ML-HSE06 predicts that the (10-1) triclinic C₂₀H₁₆N₂O₂ surface (P-1) (from the bulk band edges) has an ionization potential of 5.62 eV. ML-r2SCAN predicts that the (21-30) surface of Na2NiPt3 (P-62m) has a surface energy of 1.15 J/m². ML-r2SCAN gives amorphous Si52La25Al23 oxide (remark: a learned potential made the glass) a formation energy of -3.19 eV/atom. ML-r2SCAN gives Mn-doped Cu at 800 K a free energy of segregation to grain boundaries of -0.23 eV. ML-r2SCAN predicts that rhombohedral MgYb₅O₈ (R-3m) has a shear modulus of 71 GPa. ML-r2SCAN+rVV10 with HSE06 band edges gives the P_S defect in orthorhombic HgCdS₂ (Pna2₁) (at the defect's most favorable μ limit) (remark: further charges may be stable) a formation energy with Fermi level in mid gap of 1.51 eV. ML-r2SCAN predicts that amorphous Si76Sc24 oxynitride with 28% N (remark: a learned potential made the glass) has a predicted gap with tail states of 3.26 eV. ML-HSE06 gives monoclinic Al₃Zn₈Ag₅Te₈Ir₂ (P2/m) a predicted band gap of 0.05 eV. ML-r2SCAN+rVV10 gives the (01-12) surface of Mg5Se4S (R-3m) a surface energy of 0.72 J/m². ML-HSE06 predicts that Mn3TiO8 (Pnma) has an electronic permittivity of 6.67. ML-r2SCAN+rVV10 with HSE06 band edges predicts that cubic Sc₃InN(111) deposited on orthorhombic Bi₂GeO₅(100) (remark: this method failed a lab check) has an electron barrier of 0.82 eV. ML-r2SCAN+rVV10 predicts that monoclinic Cs₂AtAuCl₉ (P2₁) (remark: without LO-TO splitting) has a highest zone-center phonon frequency of 357 cm⁻¹.